compound  symmetry  case  functional  result
Cu3CaNa4H9  Cm, No. 8  -  ML-r2SCAN  hole effective mass mh* 1.6 mₑ
K2Na4NP  Amm2, No. 38  -  ML-r2SCAN  hole effective mass mh* 2.3 mₑ
Co2InNb3Se3O14  P-1, No. 2  -  ML-r²SCAN+U  hole effective mass mh* 9 mₑ
Cs3NdP2O8  P21/m, No. 11  -  ML-r2SCAN  hole effective mass mh* 13 mₑ
BeHg3S4  R-3m, No. 166  -  ML-r²SCAN+rVV10  hole effective mass mh* 0.8 mₑ
Sr2InMoO6  P3221  -  ML-r²SCAN+U  hole effective mass mh* 6 mₑ
C8H20BNaO4  P21212, No. 18  -  ML-r²SCAN+rVV10  hole effective mass mh* 17 mₑ
CuLi2F6  Pnnm, No. 58  -  ML-r2SCAN  hole effective mass mh* 14 mₑ
AlKOS  Cc, No. 9  -  ML-r2SCAN  hole effective mass mh* 2.4 mₑ
Sc2TeI4  C2/m, No. 12  -  ML-r²SCAN+rVV10  hole effective mass mh* 0.8 mₑ
La4Ca3Te9  P-1, No. 2  -  ML-HSE06 with spin-orbit coupling where it matters, averaged at 300 K, over all directions  average hole effective mass (HSE06) 0.7 mₑ
C6H8N2CoO4S  Cmcm, No. 63  -  ML-r²SCAN+rVV10  hole effective mass mh* 10 mₑ
Si2CO2  R3m, No. 160  -  ML-r²SCAN+rVV10  hole effective mass mh* 1.9 mₑ
RbKPdH2  I4mm  -  ML-r2SCAN  hole effective mass mh* 1.5 mₑ
Rb2HfBr5Cl  I4mm  -  ML-r²SCAN+rVV10  hole effective mass mh* 1.3 mₑ
Cs16NaAg7As4P4  P-1  -  ML-r²SCAN+rVV10  hole effective mass mh* 4 mₑ
RhSc3S4O2  C2/c, No. 15  -  ML-r2SCAN  hole effective mass mh* 0.9 mₑ
Bi13Th3H5N7O39  P-1, No. 2  -  ML-r²SCAN+rVV10  hole effective mass mh* 5 mₑ
In3Na3O8  P21/c, No. 14  -  ML-r2SCAN  hole effective mass mh* 5 mₑ
Tl2AgCuI4  I-42m  -  ML-r²SCAN+rVV10  hole effective mass mh* 1.6 mₑ
CaBa3S4  Cmmm, No. 65  -  ML-r²SCAN+rVV10  hole effective mass mh* 0.9 mₑ
MgCuAsO4  Cmcm, No. 63  -  ML-r2SCAN  hole effective mass mh* 3 mₑ
Sr6Cu2Sb3PO2  P-1  -  ML-r2SCAN  hole effective mass mh* 0.4 mₑ
MgLi2SiS4  P4322, No. 95  -  ML-r2SCAN  hole effective mass mh* 1.6 mₑ
AlGa3Tl4Se8  Amm2, No. 38  -  ML-HSE06 with spin-orbit coupling where it matters, averaged at 300 K, over all directions  average hole effective mass (HSE06) 0.6 mₑ
Ag2V3BaK3F18  P63/m, No. 176  -  ML-r²SCAN+U  hole effective mass mh* 22 mₑ
SrAu2F12  P-4m2  -  ML-r²SCAN+rVV10  hole effective mass mh* 5 mₑ
Co3Fe2OF11  R3, No. 146  -  ML-r²SCAN+U  hole effective mass mh* 30 mₑ
Zn2Ra2B6O13  P-1, No. 2  -  ML-r2SCAN  hole effective mass mh* 8 mₑ
BiNaTe2  Fd-3m, No. 227  carriers: holes  ML-HSE06 with spin-orbit coupling where it matters, averaged at 300 K, over all directions  average hole effective mass (HSE06) 0.9 mₑ
ZnGaSiN3  P21  -  an ML model of a calculation of effective masses (r²SCAN on HSE06's structure, without spin-orbit coupling)  ⟨mh*⟩ 1.6 mₑ
AlLiGeS4  I-4, No. 82  -  ML-r²SCAN+rVV10  hole effective mass mh* 1.8 mₑ